Machine-learning estimates, not calculations

* monoclinic TaON (100)/tetragonal Ba2HfS4 (001) interface: ML-estimated r2SCAN+rVV10 work of separation 0.99 J/m²
* hexagonal La (0001)/cubic Ca3BiN (100) interface: ML-estimated r2SCAN+rVV10 (remark: this method failed a lab check: work of separation) work of separation 1.29 J/m²
* trigonal PtSe2 (0001)/hexagonal Ru7B3 (0001) interface: ML-estimated r2SCAN+rVV10 work of separation 2.22 J/m²
* hexagonal WC (10-10)/trigonal AgScSe2 (10-10) interface: ML-estimated r2SCAN+rVV10 (remark: this method failed a lab check: work of separation) work of separation 1.36 J/m²
* orthorhombic MgTi2O5 (110)/tetragonal NiSi3P4 (100) interface: ML-estimated r2SCAN+rVV10 work of separation 0.72 J/m²
* cubic CoGa (111)/orthorhombic TaNi3 (010) interface: ML-estimated r2SCAN+rVV10 work of separation 4.84 J/m²
* trigonal HfTe2 (0001)/cubic DyH2 (111) interface: ML-estimated r2SCAN+rVV10 work of separation 0.9 J/m²
* Pnma Pd3B(010) on Pm-3m LaMg(111): ML-estimated r2SCAN+rVV10 work of separation 3.61 J/m²
* cubic TiW (110) [bcc (110)]/tetragonal Cs2HgO2 (001) interface: ML-estimated r2SCAN+rVV10 (remark: this method failed a lab check: work of separation) work of separation 0.52 J/m²
* Cmc21 Gd3GaO6(110) on Fm-3m SrO(100): ML-estimated r2SCAN+rVV10 work of separation 1.1 J/m²
* cubic Nb3Sn (100)/tetragonal CdZnTe2 (100) [zincblende (110)] interface: ML-estimated r2SCAN+rVV10 (remark: this method failed a lab check: work of separation) work of separation 1.68 J/m²
* cubic Li2Te (111)/tetragonal AgAuF4 (112) interface: ML-estimated r2SCAN+rVV10 work of separation 0.82 J/m²
* cubic Mo (110)/orthorhombic Ca2Sn (001) interface: ML-estimated r2SCAN+rVV10 (remark: this method failed a lab check: work of separation) work of separation 2.19 J/m²
* orthorhombic Ag2GeS3 (100)/rhombohedral ScAlCO (01-12) interface: ML-estimated r2SCAN+rVV10 work of separation 0.8 J/m²
* hexagonal TaSi2 (10-10)/tetragonal Mo5Si3 (110) interface: ML-estimated r2SCAN+rVV10 work of separation 4.17 J/m²
* I41/amd Sn(110) on P42/mnm MgF2(110): ML-estimated r2SCAN+rVV10 (remark: this method failed a lab check: work of separation) work of separation 0.38 J/m²